Output of a DFT surrogate for materials that may not exist

With ML-DFT-HSE06, we obtain for antisite S on the Ga sublattice (S_Ga) in orthorhombic Ga5N3S3 (Pmm2, No. 25) (remark: further charges may be stable) an acceptor ionization energy (−1/0) of 1.04 eV.
With ML-DFT-HSE06, we obtain for triclinic LuBeAl3Zn3Si2O14 (P-1, No. 2) an ε∞ of 3.05.
With ML-r2SCAN with HSE06 band edges, we obtain for α-FeSi2 on ZnO(0001) (remark: this method failed a lab check) an n-type Schottky barrier of -0.61 eV.
With ML-DFT-r2SCAN, we obtain for Bi3Au on top of a-HfO2 (remark: a learned potential made the glass) a rigid work of separation of 0.27 J m-2.
Calculations on orthorhombic Ra2H2O (Ibam, No. 72) with ML-HSEsol (remark: without LO-TO splitting) yield a maximum zone-center phonon frequency (no LO-TO splitting) of 905 cm⁻¹.
Calculations on amorphous magnesium-selenium-sulfur (3 at.% Mg, 70 at.% Se and 27 at.% S) with ML-DFT-r2SCAN (remark: a learned potential made the glass) yield a static k value of 7.06.
With ML-DFT-r2SCAN, we obtain for amorphous SiO2/HfO2 with an oxide layer of 50% Sn and 50% Zr (remark: a learned potential made the glass; this method failed a lab check; the HfO2 is largely crystalline) a ΔVt of -0.101 V.
Calculations on amorphous Al45Si30Bi16Ge9 oxide with ML-r2SCAN+rVV10 (remark: a learned potential made the glass) yield a ΔE_form of -2.71 eV/atom.